At the ML-r2SCAN with hybrid band edges level, Gd2O3 deposited on MoTe2 monolayer (remark: a learned potential made the glass; this method failed a lab check) shows a conduction-band offset ΔE_c (barrier for electrons) of 2.67 eV.
At the ML-r2SCAN with hybrid band edges level, amorphous Zr0.7Al0.3S1.85 on 4H-SiC (remark: a learned potential made the glass; this method failed a lab check) shows a conduction-band offset ΔE_c (barrier for electrons) of 0.17 eV.
According to ML-r2SCAN with hybrid band edges, Be0.9Ba0.1O0.86N0.1 deposited on 4H-SiC (remark: a learned potential made the glass; this method failed a lab check) has a conduction-band offset ΔE_c (barrier for electrons) of 1.47 eV.
According to ML-r2SCAN with hybrid band edges, amorphous Si0.8Ti0.2O2 on SiGe (remark: a learned potential made the glass; this method failed a lab check) has a conduction-band offset ΔE_c (barrier for electrons) of 2.11 eV.
At the ML-r2SCAN with hybrid band edges level, Al0.7Ba0.3O0.82N0.35 deposited on SiGe (remark: a learned potential made the glass; this method failed a lab check) shows a conduction-band offset ΔE_c (barrier for electrons) of 1.55 eV.
At the ML-r2SCAN with hybrid band edges level, Si0.9La0.1O1.95 deposited on 4H-SiC (remark: a learned potential made the glass; this method failed a lab check) shows a conduction-band offset ΔE_c (barrier for electrons) of 2.86 eV.
At the ML-r2SCAN with hybrid band edges level, Dy2Ti2O7 deposited on GaN (remark: a learned potential made the glass; this method failed a lab check; 4f levels left out) shows a conduction-band offset ΔE_c (barrier for electrons) of 1.06 eV.
At the ML-r2SCAN with hybrid band edges level, amorphous Ca2La2O5 on InP (remark: a learned potential made the glass; this method failed a lab check) shows a conduction-band offset ΔE_c (barrier for electrons) of 2.29 eV.
At the ML-r2SCAN with hybrid band edges level, Ti0.6Mg0.4O1.6 deposited on Ge (remark: a learned potential made the glass; this method failed a lab check) shows a conduction-band offset ΔE_c (barrier for electrons) of 1.66 eV.
According to ML-r2SCAN with hybrid band edges, SrxCa1−xO (x = 0.6) deposited on Si (remark: a learned potential made the glass; this method failed a lab check) has a conduction-band offset ΔE_c (barrier for electrons) of 0.90 eV.
According to ML-r2SCAN with hybrid band edges, Sm2Sr2O5 deposited on GaN (remark: a learned potential made the glass; this method failed a lab check; 4f levels left out) has a conduction-band offset ΔE_c (barrier for electrons) of 1.22 eV.
According to ML-r2SCAN with hybrid band edges, Zr0.8Ga0.2O1.63N0.18 deposited on InGaP2 (remark: a learned potential made the glass; this method failed a lab check) has a conduction-band offset ΔE_c (barrier for electrons) of 1.31 eV.
At the ML-r2SCAN with hybrid band edges level, P2Zr2O9 deposited on SiGe3 (remark: a learned potential made the glass; this method failed a lab check) shows a conduction-band offset ΔE_c (barrier for electrons) of 2.79 eV.
At the ML-r2SCAN with hybrid band edges level, TixSn1−xO2 (x = 0.9) deposited on 4H-SiC (remark: a learned potential made the glass; this method failed a lab check) shows a conduction-band offset ΔE_c (barrier for electrons) of -0.37 eV.
At the ML-r2SCAN with hybrid band edges level, Ta0.6Lu0.4O2.1 deposited on InP (remark: a learned potential made the glass; this method failed a lab check) shows a conduction-band offset ΔE_c (barrier for electrons) of 2.23 eV.
At the ML-r2SCAN with hybrid band edges level, LuO1.29N0.14 deposited on GaSb (remark: a learned potential made the glass; this method failed a lab check) shows a conduction-band offset ΔE_c (barrier for electrons) of 2.01 eV.
According to ML-r2SCAN with hybrid band edges, Hf0.8Sc0.2O1.16N0.5 deposited on 4H-SiC (remark: a learned potential made the glass; this method failed a lab check) has a conduction-band offset ΔE_c (barrier for electrons) of 0.14 eV.
According to ML-r2SCAN with hybrid band edges, Ti0.9Zn0.1O1.9 deposited on MoS2 monolayer (remark: a learned potential made the glass; this method failed a lab check) has a conduction-band offset ΔE_c (barrier for electrons) of 0.54 eV.
According to ML-r2SCAN with hybrid band edges, P2Si2O9 deposited on WSe2 monolayer (remark: a learned potential made the glass; this method failed a lab check) has a conduction-band offset ΔE_c (barrier for electrons) of 2.03 eV.
At the ML-r2SCAN with hybrid band edges level, GeO deposited on WSe2 monolayer (remark: a learned potential made the glass; this method failed a lab check) shows a conduction-band offset ΔE_c (barrier for electrons) of 0.88 eV.
According to ML-r2SCAN with hybrid band edges, Si0.6Sc0.4O1.8 deposited on InAs (remark: a learned potential made the glass; this method failed a lab check) has a conduction-band offset ΔE_c (barrier for electrons) of 4.40 eV.
According to ML-r2SCAN with hybrid band edges, amorphous In0.6Zn0.4O1.3 on GaP (remark: a learned potential made the glass; this method failed a lab check) has a conduction-band offset ΔE_c (barrier for electrons) of -1.65 eV.
According to ML-r2SCAN with hybrid band edges, amorphous Ba0.8Ge0.2O1.2 on monolayer MoS2 (remark: a learned potential made the glass; this method failed a lab check) has a conduction-band offset ΔE_c (barrier for electrons) of 3.05 eV.
According to ML-r2SCAN with hybrid band edges, amorphous Be0.9Lu0.1O0.64N0.27 on SiGe3 (remark: a learned potential made the glass; this method failed a lab check) has a conduction-band offset ΔE_c (barrier for electrons) of 3.02 eV.
According to ML-r2SCAN with hybrid band edges, amorphous Hf0.9Mg0.1O1.38N0.35 on GaAs (remark: a learned potential made the glass; this method failed a lab check) has a conduction-band offset ΔE_c (barrier for electrons) of 1.66 eV.
At the ML-r2SCAN with hybrid band edges level, Nb0.8Si0.2O1.6 deposited on GaN (remark: a learned potential made the glass; this method failed a lab check) shows a conduction-band offset ΔE_c (barrier for electrons) of 0.84 eV.
At the ML-r2SCAN with hybrid band edges level, Mg0.9Ge0.1O1.1 deposited on 4H-SiC (remark: a learned potential made the glass; this method failed a lab check) shows a conduction-band offset ΔE_c (barrier for electrons) of -0.17 eV.
According to ML-r2SCAN with hybrid band edges, SixZr1−xO2 (x = 0.7) deposited on AlGaAs2 (remark: a learned potential made the glass; this method failed a lab check) has a conduction-band offset ΔE_c (barrier for electrons) of 2.09 eV.
According to ML-r2SCAN with hybrid band edges, amorphous Sr0.8In0.2O1.1 on GaN (remark: a learned potential made the glass; this method failed a lab check) has a conduction-band offset ΔE_c (barrier for electrons) of 0.47 eV.
At the ML-r2SCAN with hybrid band edges level, In0.9Si0.1O1.55 deposited on 4H-SiC (remark: a learned potential made the glass; this method failed a lab check) shows a conduction-band offset ΔE_c (barrier for electrons) of -1.85 eV.
At the ML-r2SCAN with hybrid band edges level, Nd0.8Si0.2O1.6 deposited on GaN (remark: a learned potential made the glass; this method failed a lab check; 4f levels left out) shows a conduction-band offset ΔE_c (barrier for electrons) of 1.95 eV.
According to ML-r2SCAN with hybrid band edges, amorphous Zr0.7La0.3O1.85 on GaN (remark: a learned potential made the glass; this method failed a lab check) has a conduction-band offset ΔE_c (barrier for electrons) of 1.54 eV.